Surrogate-model predictions

crystal, theory, remark, work of separation W_sep [J/m2]
Fm-3m CaSe (100) with a P63/mmc Pt2B (10-10) overlayer, estimated r2SCAN+rVV10, this method failed a lab check: work of separation, 0.98